Estimates, from a fitted model

# ML-estimated static dielectric constant; ML-estimated band gap [eV]
O$_{6}$PrTaZr is 35, 4.16
Ca$_{10}$CsO$_{28}$P$_{7}$ [R3c] is 10, 7.27
Ba$_{6}$In$_{3}$P$_{4}$S$_{22}$Tl$_{3}$ is 12, 2.82
Ca$_{0.5}$La$_{0.5}$O$_{3}$Ti is 80, 2.72
GdO$_{6}$Sr$_{2}$V is 18, 2.96
AgCGa is 17, 1.36
H$_{2}$NiSe$_{2}$ is 11, 1.25
Ca2CuGe2O7 is 11, 3.21
CuO$_{4}$S$_{2}$ is 5.5, 2.76
Ba$_{3}$Li$_{7}$O$_{19}$P$_{5}$ is 9, 7.65
La$_{2}$MnO$_{6}$Zn is 24, 2.03
BaSn(TiO3)3 is 34, 3.28
Ba$_{0.3}$Sr$_{0.7}$TiO$_{3}$ is 589, 3.35
Ba5P4O15 is 11, 7.22
Ca3HoSI4Br3 is 7.9, 3.92
Nb$_{2}$Nd$_{6}$O$_{10}$Se$_{7}$ is 20, 1.61